Approximate values: calculated results with some random noise added.

System: La(Hf)-La(Hf) in ordered Hf₀.₅Zr₀.₅O₂ (Pc, no. 7, chemically ordered alloy) (remark: the host may rearrange around La_Hf–La_Hf(0); La_Hf–La_Hf can rearrange into a lower defect); functional: approximate HSE06; binding energy of the complex for neutral pair from neutral constituents (energy cost of separating the pair): about 0.75 eV.
In this work, the binding energy of the complex for neutral pair from neutral constituents (energy cost of separating the pair) for B(C)-S(C) in cubic diamond (carbon) at the approximate HSE06 level is about 5.37 eV.
The value we adopt for the approximate HSE06 binding energy of the complex for neutral pair from neutral constituents (energy cost of separating the pair) of Ga(In)-Hᵢ in cubic indium oxide is 0.50 eV.
Here the binding energy of the complex for neutral pair from neutral constituents (energy cost of separating the pair) for Hf on Zr's site next to N on O's site in monoclinic ZrO2 (P21/c) is given by approximate HSE06 as about 0.32 eV.
The approximate HSE06 prediction for the binding energy of the complex for neutral pair from neutral constituents (energy cost of separating the pair) of C(O)-Sc(Hf) in ordered Hf₀.₅Zr₀.₅O₂ (Pc, no. 7, chemically ordered alloy) is 2.6 eV.
With the approximate HSE06 functional, the binding energy of the complex for neutral pair from neutral constituents (energy cost of separating the pair) for B(Ga)-Liᵢ in wurtzite gallium nitride (P6₃mc, no. 186) works out to about -0.29 eV.
With approximate HSE06, the binding energy of the complex for neutral pair from neutral constituents (energy cost of separating the pair) for Mg on In's site next to a vacancy of In in zinc-blende InP (F-43m) (remark: Mg_In–v_In(0) can rearrange into a lower defect; the host may rearrange around Mg_In–v_In(0); Mg_In–v_In can rearrange into a lower defect; v_In(0) can rearrange into a lower defect; the host may rearrange around v_In(0); v_In can rearrange into a lower defect) is about 1.56 eV.
In the case of C(Si)-P(Si) in alpha-quartz silica (P3₂21, no. 154), the binding energy of the complex for neutral pair from neutral constituents (energy cost of separating the pair) from approximate HSE06 is about 1.2 eV.
Result for Sc(Hf)-Ti(Hf) in ferroelectric orthorhombic hafnium oxide, approximate HSE06 level, binding energy of the complex for neutral pair from neutral constituents (energy cost of separating the pair): about -0.8 eV.
Note that the approximate HSE06 binding energy of the complex for neutral pair from neutral constituents (energy cost of separating the pair) for Al(Si)-O(C) in 3C-silicon carbide (F4̄3m, no. 216) (remark: Al_Si(0) may not be converged) is about 3.43 eV.
Using approximate HSE06, we find that the binding energy of the complex for neutral pair from neutral constituents (energy cost of separating the pair) for As(Ge)-F(O) in argutite (germanium dioxide) is about 1.89 eV.
The binding energy of the complex for neutral pair from neutral constituents (energy cost of separating the pair) obtained with approximate HSE06 for Hf on Al's site next to interstitial N in wurtzite AlN (P63mc) is 3.51 eV.
The approximate HSE06 prediction for the binding energy of the complex for neutral pair from neutral constituents (energy cost of separating the pair) of Ca(La)-N(O) in rhombohedral lanthanum aluminate (R3̄c, no. 167) (remark: the host may rearrange around Ca_La–N_O(0)) is 1.48 eV.
For the binding energy of the complex for neutral pair from neutral constituents (energy cost of separating the pair) for As(Si)-Pt(Si) in diamond cubic silicon, the approximate HSE06 value is about 1.43 eV.
